| compound | space group | case | method | remark | result |
|---|---|---|---|---|---|
| Ni on top of H-terminated diamond(100) | - | - | ML-r2SCAN with HSE06 band edges | this method failed a lab check | Φ_Bn 4.85 eV |
| CoNi3O6(001) slab | P-1, No. 2 | - | ML-r²SCAN | - | work function Φ 5.77 eV |
| stack with a mixed oxide of aluminum (50%) and polonium (50%) between amorphous SiO2 and amorphous HfO2 | - | - | ML-r²SCAN | a learned potential made the glass; this method failed a lab check; the HfO2 is largely crystalline | threshold voltage shift -0.600 V |
| PtRhGe | F-43m, No. 216 | one rhodium and one germanium atom with their lattice sites swapped, charge: 0 | ML-r²SCAN | - | defect formation energy E_form of a closely spaced antisite pair 3.15 eV |
| ZrCr2 on GaSb(110) | - | - | ML-r²SCAN | - | interface energy 0.20 J/m² |
| amorphous Ga17Se45Te38 | - | - | ML-r2SCAN+rVV10 | a learned potential made the glass | ρ 5.09 g cm⁻³ |
| Mn3Co3Sb2O16 | P1, No. 1 | - | ML-r2SCAN+U and HSE06 | - | high-frequency dielectric constant 5.90 |
| ordered In0.75Al0.25N | Cm, No. 8 | missing nitrogen atom (VN) | ML-HSE | further charges may be stable | transition level ε(1+/0) measured from the VBM 1.37 eV |
| AuNi9Ta2 | P4/mmm, No. 123 | - | ML-r²SCAN | - | heat of formation -0.21 eV per atom |
| R3m GeTe(11-20) on Pbam PbZrO3(011) | - | - | ML-r2SCAN+rVV10 | this method failed a lab check | interfacial work of separation 0.64 J/m² |
| Bi4Ag3La3 | I-43d, No. 220 | europium-on-bismuth substitution (EuBi) | ML-r2SCAN with HSE06 band edges | further charges may be stable | transition level ε(0/1-) measured from the VBM 0.20 eV |
| BaMnV3CuSb5 | C2/m | - | ML-r2SCAN+rVV10 | - | Drude plasma frequency 2.09 eV |